Estimated by a model fitted to DFT

When the N-on-P substitution and Ge occupying one In site side by side in zinc-blende InP is calculated with ML-predicted HSE06, the complex binding energy for total charge -1 is -0.09 eV.